Surrogate-model predictions

crystal & theory & work of separation [J/m²] \\
\hline
Ta₅Si₃ (101) on Ta₆S (001) & ML-estimated r2SCAN+rVV10 & 4.8 \\
TiB (210) on YCo₅ (112̄1) & ML-estimated r2SCAN+rVV10 & 4.45 \\